amorphous Al39Si32Ta29 oxide | ML-r2SCAN (remark: a learned potential made the glass) | energy of formation per atom: -2.98 eV atom⁻¹
amorphous Bi47Ti27Ta26 oxide | ML-r²SCAN+rVV10 (remark: a learned potential made the glass) | E: 73 GPa